crystalline IrPd gate on a-HfO₂ by ML-r2SCAN (remark: a learned potential made the glass) → work of separation with slabs frozen at the interface geometry 1.33 J/m²
Zr₃Pt gate on a-HfSiO₄ by ML-r2SCAN (remark: a learned potential made the glass) → work of separation with slabs frozen at the interface geometry 2.66 J/m²
crystalline Hf₃TaN₄ gate on a-HfO₂, with 4.5 O/nm² at the interface by ML-r2SCAN (remark: a learned potential made the glass) → work of separation with slabs frozen at the interface geometry 5.43 J/m²
Os₃Ta gate on a-SiO₂ by ML-r2SCAN (remark: a learned potential made the glass) → work of separation with slabs frozen at the interface geometry 1.37 J/m²
Ga₃W gate on a-SiO₂ by ML-r2SCAN (remark: a learned potential made the glass) → work of separation with slabs frozen at the interface geometry 0.09 J/m²
crystalline MoZrC2 on amorphous Al2O3 with 4.5 O/nm² between them by ML-r2SCAN (remark: a learned potential made the glass) → work of separation with slabs frozen at the interface geometry 2.52 J/m²
crystalline V₃AlC₄ gate on a-ZrO₂ by ML-r2SCAN (remark: a learned potential made the glass) → work of separation with slabs frozen at the interface geometry 1.84 J/m²
largely disordered BeV gate on a-HfO₂ by ML-r2SCAN (remark: a learned potential made the glass) → work of separation with slabs frozen at the interface geometry 3.57 J/m²
largely disordered CrY gate on a-HfSiO₄, with 2 O/nm² at the interface by ML-r2SCAN (remark: a learned potential made the glass) → work of separation with slabs frozen at the interface geometry 3.15 J/m²
crystalline MoCdN₂ gate on a-Al₂O₃ by ML-r2SCAN (remark: a learned potential made the glass) → work of separation with slabs frozen at the interface geometry 1.38 J/m²
crystalline TiWN₂ gate on a-SiO₂ by ML-r2SCAN (remark: a learned potential made the glass) → work of separation with slabs frozen at the interface geometry 1.07 J/m²
MoW gate on a-ZrO₂ by ML-r2SCAN (remark: a learned potential made the glass) → work of separation with slabs frozen at the interface geometry 2.97 J/m²